Surrogate-model predictions

Ir(110)/HfB₂(112̄0) junction
functional: estimated r²SCAN+rVV10
interfacial work of separation: 4.99 J/m²

Fe₃Al₂Si₄(001)/Na₂PtO₂(011) junction
functional: estimated r²SCAN+rVV10
remark: this method failed a lab check: work of separation
interfacial work of separation: 1.2 J/m²

Fe(110)/Li₂S(111) junction
functional: estimated r²SCAN+rVV10
remark: this method failed a lab check: work of separation
interfacial work of separation: 0.67 J/m²

P42/mnm NiF2(100) on R-3m Bi4Te3(10-14)
functional: estimated r²SCAN+rVV10
interfacial work of separation: 0.36 J/m²